Learned estimates of DFT results (not calculations):

Q: What does ML-r²SCAN give for Ti$_{2}$Ta$_{2}$C$_{3}$ (space group #12)?
A: The formation energy is -0.88 eV/atom.

Q: What does ML-r²SCAN give for ThBaZn (space group #164)?
A: The formation energy is -0.08 eV/atom.